These calculated values have been blurred a little, so none is exact.

As for a solid solution of lanthanum in nickel at a temperature of 900 K, the E_seg at the most stable site with approximate DFT-r2SCAN comes out at about -2.69 eV.
When a solid solution of yttrium in copper at a temperature of 450 K is treated with approximate DFT-r2SCAN, the E_seg at the most stable site is about -1.59 eV.
We report the approximate DFT-r2SCAN E_seg at the most stable site for O in Ti at 700 K as about 0.1 eV.
For a solid solution of silicon in tantalum at a temperature of 650 K, the E_seg at the most stable site expected from approximate DFT-r2SCAN is -1.68 eV.
With exchange and correlation described by approximate DFT-r2SCAN, the E_seg at the most stable site for a solid solution of tungsten in cobalt at a temperature of 800 K is about -0.70 eV.
In the case of C in Pd at 900 K, the E_seg at the most stable site from approximate DFT-r2SCAN is -0.59 eV.
For reference, the approximate DFT-r2SCAN E_seg at the most stable site for a solid solution of nickel in gold at a temperature of 550 K is 0.3 eV.
Approximate DFT-r2SCAN predicts the E_seg at the most stable site for Ge in an hcp Co matrix (T = 550 K) to be about -0.08 eV.
This section concerns a solid solution of silver in cobalt at a temperature of 900 K, whose E_seg at the most stable site in approximate DFT-r2SCAN is -1.24 eV.
Approximate DFT-r2SCAN puts the E_seg at the most stable site for a solid solution of cadmium in cobalt at a temperature of 700 K at about -1.2 eV.
Estimated E_seg at the most stable site for a solid solution of scandium in copper at a temperature of 850 K (approximate DFT-r2SCAN): -1.06 eV.
According to approximate DFT-r2SCAN, the E_seg at the most stable site for In in an hcp Co matrix (T = 600 K) equals about -0.7 eV.
Approximate DFT-r2SCAN E_seg at the most stable site for a solid solution of bismuth in copper at a temperature of 600 K: about -1.5 eV.
Approximate DFT-r2SCAN predicts the E_seg at the most stable site for a solid solution of tin in ruthenium at a temperature of 450 K to be about -0.77 eV.
Q: What is the approximate DFT-r2SCAN E_seg at the most stable site for a solid solution of chromium in molybdenum at a temperature of 550 K? A: -0.5 eV.
Approximate DFT-r2SCAN E_seg at the most stable site for Sb in an hcp Co matrix (T = 600 K): about -0.50 eV.
For a solid solution of molybdenum in iridium at a temperature of 600 K, the E_seg at the most stable site at the approximate DFT-r2SCAN level of theory is -0.2 eV.
We consider a solid solution of ruthenium in silver at a temperature of 450 K, for which the approximate DFT-r2SCAN E_seg at the most stable site is about -0.07 eV.
